ML estimates for known or invented materials

ML-r2SCAN with HSE06 band edges gives N on As's site in AlAs (space group F-43m) (in the growth that favours it most) (remark: further charges may be stable) a formation energy for E_F in the middle of the band gap of 2.12 eV. an ML model of the study of adsorption in HSE06 (starting from r2SCAN's structures) gives the (110) surface of Sc2GeP (space group I41/amd) an E_ads(O) from HSE06 of -0.97 eV.